Machine-learning estimates, not calculations

formula; theory; remark; interface separation energy [J/m^2]
cubic Ti2C(100)/cubic ZnGa2O4(100) junction; ML-predicted r2SCAN+rVV10; this method failed a lab check: work of separation; 3.5
cubic TiC(100)/TiSi2(010) [Cmcm] junction; ML-predicted r2SCAN+rVV10; -; 3
α-Ga(001)/fluorite-type NiSi2(111) junction; ML-predicted r2SCAN+rVV10; -; 1.5
tetragonal ZrO2(100)/hexagonal Li3P(0001) junction; ML-predicted r2SCAN+rVV10; -; 1.5
orthorhombic Nb3B4(001)/orthorhombic Ta5B6(010) junction; ML-predicted r2SCAN+rVV10; -; 6.3
cubic LuPd(110)/orthorhombic GdAlO3(001) junction; ML-predicted r2SCAN+rVV10; this method failed a lab check: work of separation; 1.7
tetragonal YSi2(103)/rhombohedral Bi3Se4(0001) junction; ML-predicted r2SCAN+rVV10; -; 0.7
cubic YB6(111)/cubic NdSe(100) junction; ML-predicted r2SCAN+rVV10; -; 1.3
cubic Cu3NbSe4(110)/rhombohedral KNdTe2(10-14) junction; ML-predicted r2SCAN+rVV10; -; 0.6
CsCl-type LiTl(111)/CsCl-type YbPd(111) junction; ML-predicted r2SCAN+rVV10; -; 2.4
I-42d ZnSnP2(110) on R-3m SrCN2(01-12); ML-predicted r2SCAN+rVV10; -; 1
CsCl-type PrCd(100)/orthorhombic Si2N2O(110) junction; ML-predicted r2SCAN+rVV10; this method failed a lab check: work of separation; 2.6
B2 TbMg(100)/tetragonal Pb2ZrTiO6(110) [perovskite (100)] junction; ML-predicted r2SCAN+rVV10; this method failed a lab check: work of separation; 2.7
tetragonal FeNi(100)/tetragonal CdSnP2(101) junction; ML-predicted r2SCAN+rVV10; this method failed a lab check: work of separation; 2.4
P-3m1 CaCd2Sb2(0001) on R-3m KLaTe2(0001); ML-predicted r2SCAN+rVV10; -; 0.5
hexagonal Ti2AlC(0001)/fcc Rh(100) junction; ML-predicted r2SCAN+rVV10; -; 6.4